Surrogate-model predictions

| compound | method | separation work [J/m²] |
|---|---|---|
| I4/mmm Th2N2Te(101) on Fm-3m PbTe(111) | ML-estimated r2SCAN+rVV10 | 0.8 |
| pyrite-type CuS2(100)/cubic Ir(100) junction | ML-estimated r2SCAN+rVV10 | 2.8 |